Approximate values from a learned model for possibly hypothetical materials

ML-r²SCAN+U+rVV10 gives NaTl2PuI6 (space group R3) an energy separation to the next valence band of the same spin of 0.080 eV.

ML-r²SCAN+rVV10 predicts that Na3Sr2NpTe6 (space group Cmc2_1) has an energy separation to the next valence band of the same spin of 0.023 eV.

ML-r²SCAN+U predicts that NaMnGeF5 (space group C2/c) has an energy separation to the next valence band of the same spin of 0.166 eV.

ML-r²SCAN+U predicts that AgCr2V3(PO4)6 (space group P1) has an energy separation to the next valence band of the same spin of 0.091 eV.

ML-r²SCAN+U predicts that Mg2RhV3O11 (space group P-1) has an energy separation to the next valence band of the same spin of 0.085 eV.

ML-r²SCAN+rVV10 predicts that C15H17FeN5O (space group P2_1) has an energy separation to the next valence band of the same spin of 0.007 eV.

ML-r²SCAN+U+rVV10 predicts that Mn2NbO3(PO4) (space group Cm) has an energy separation to the next valence band of the same spin of 0.157 eV.

ML-r²SCAN+U gives SrNiMnO(PO4)2 (space group Pnma) an energy separation to the next valence band of the same spin of 0.002 eV.